Approximate values: calculated results with some random noise added.

For the barrier to long-range migration in three dimensions for interstitial N (N_i) diffusion in cubic TiC (Fm-3m, rock-salt), the approximate r2SCAN value is about 3.2 eV.
If you need the ε(0/−) − Ev for a Mg–Zn defect pair (MgAl–ZnAl) in wurtzite AlN (P63mc), approximate PBE0 gives about 0.58 eV.
The table lists the approximate r²SCAN+rVV10 with HSE06 band edges hole barrier from Bi2GeTe4 into Bi2Se3 for R-3m Bi2GeTe4 (0001) on a R-3m Bi2Se3 (0001) substrate as 1.33 eV.
The approximate r²SCAN+rVV10 with HSE06 band edges data give the hole barrier from ZrNBr into HfNI for the 2D heterostructure HfNI/ZrNBr (remark: this method failed a lab check: barrier for holes) as -1.6 eV.
According to approximate r2SCAN, the segregation energy normalised per defect for a Σ17(410) grain boundary in Rh with N in hole 1 and O in hole 3 and its roomy atom taken out and N for its tight atom equals -1.03 eV.
We report the approximate r²SCAN+rVV10 with HSE06 band edges hole barrier from MgTe2O5 into SrO2 for Pbcn MgTe2O5 (001) on an I4/mmm SrO2 (001) substrate as 0.6 eV.
Within approximate PBE0, the ε(+/0) − Ev for a Ga–Zn defect pair (GaAl–ZnAl) in wurtzite AlN (P63mc) comes to about 0.30 eV.
